Estimated by a model fitted to DFT

According to surrogate HSE06, I on O's site next to interstitial H in bixbyite In2O3 (Ia-3) (remark: shallow levels aren't counted) has an ε(2+/4+) − Ev of 0.28 eV.